Machine-learning estimates, not calculations

[ML-estimated HSE06] 4H-SiC (P63mc), Sn atom occupying a C site next to the Si vacancy: binding energy (positive if they attract) (between neutral defects) = 4.47 eV
[ML-estimated r2SCAN] Ga2O3, Ge(i) carrying total charge 0, β-phase: migration enthalpy = 0.53 eV
[ML-estimated HSE06] α-quartz SiO2, P on O's site next to a vacancy of O: binding energy (positive if they attract) (Fermi level at mid-gap) = 1.26 eV
[estimated HSE06] wurtzite GaN, single Al atom replacing Ga with the Mo-on-Ga substitution as its nearest neighbour: neutral binding energy = 0.02 eV
[estimated HSE06] polar orthorhombic HfO2, single N interstitial in the first coordination shell of the Ta-on-Hf substitution (remark: shallow levels aren't counted): ε(-3/-4) measured down from the conduction band edge = 0.61 eV
[ML-estimated HSE06] diamond cubic Si (Fd-3m), Cl on Si's site next to Lu on Si's site: pair binding energy at total charge 0 = 1.97 eV
[ML-predicted HSE06] θ-Al2O3, Ca substituting for Al immediately neighbouring Be on the Al sublattice (remark: shallow levels aren't counted): transition level for 0/-1 relative to the VBM = 1.27 eV
[estimated HSE06] bixbyite In2O3 (Ia-3), substitutional carbon on the indium sublattice paired with a Ca_In substitution: equilibrium binding energy at the host's own trapped hole's level = 0.94 eV
[ML-estimated HSE06] Hf0.5Zr0.5O2 in hafnia's polar orthorhombic form, with Hf and Zr in alternate (001) planes, Zn in place of one Hf atom next to a Fe interstitial: binding energy (positive if they attract) (between neutral defects) = 5.63 eV
[estimated HSE06] wurtzite BeO, Sb_int with charge +1: migration barrier = 1.61 eV
[ML-predicted HSE06] β-Si3N4, one O atom in place of a host N atom in the first coordination shell of the Zr-on-Si substitution: association energy for O_N(+1) + Zr_Si(0) → O_N–Zr_Si(+1) = 0.71 eV
[ML-estimated HSE06] hexagonal BN, interstitial Li and substitutional Lu on the B site side by side: energy lowering upon pairing, Lu_B(0) + Li_i(0) → Lu_B–Li_i(0) = 2.12 eV
[ML-estimated r2SCAN] YOF, vacancy-assisted Be on Y sites (with V_Y) with charge -4, rhombohedral: hopping barrier for long-range diffusion = 2.32 eV
[ML-HSE06] monoclinic ZrO2 (P21/c), S on the O sublattice immediately neighbouring W on the Zr sublattice: equilibrium binding energy at mid-gap = 0.42 eV
[estimated HSE06] bulk 2H-MoS2, F_S-Y_Mo pair: binding energy of the neutral pair = 2.14 eV
[estimated r2SCAN] ZnSe (F-43m), P_Se–V_Se complex [-1], zinc-blende: kinetic barrier to long-range diffusion = 2.3 eV
[ML-HSE06] 2H-AlN, Sn_Al substitution beside Sc substituting for Al (remark: shallow levels aren't counted): transition level above valence band (+1/-1) = 4.36 eV
[estimated HSE06] InGaZnO4 (P2/m), Be_In-K_Zn complex, an ordered alloy: binding energy associated with Be_In(0) + K_Zn(0) → Be_In–K_Zn(0) = 1.41 eV
[ML-HSE06] fluorite CaF2, H interstitial immediately neighbouring Si on the Ca sublattice: binding energy when E_F lies at mid-gap = 1.27 eV
[ML-HSE06] diamond-cubic Ge (Fd-3m), nearest-neighbour pair of Ti on the Ge sublattice and Ga on the Ge sublattice: binding energy, neutral complex from neutral partners = -0.02 eV
[estimated HSE06] rutile SnO2, Cl on O's site next to In on Sn's site: binding energy when E_F lies at mid-gap = 0.8 eV
[estimated HSE06] zinc-blende InP, one Sc atom in place of a host In atom next to the N_P substitutional defect: charge-conserving binding energy for N_P(0) + Sc_In(0) → N_P–Sc_In(0) = 0.2 eV
[ML-estimated HSE06] diamond, Sb on the C site next to a Co interstitial: energy lowering upon pairing, Sb_C(+1) + Co_i(-1) → Sb_C–Co_i(0) = 2.21 eV
[estimated HSE06] rutile GeO2 (P42/mnm), single S atom replacing O with one Ag atom in place of a host Ge atom as its nearest neighbour: energy lowering upon pairing, Ag_Ge(-1) + S_O(0) → Ag_Ge–S_O(-1) = 1.82 eV
[ML-estimated r2SCAN] Y3Al5O12 (Ia-3d), migration of interstitial Sb, garnet, charge -1: kinetic barrier to long-range diffusion = 0.72 eV
[ML-HSE06] zincite (ZnO), Cl_O-Mo_Zn complex: binding energy (positive if they attract) (Fermi level at the conduction band's bottom) = -0.37 eV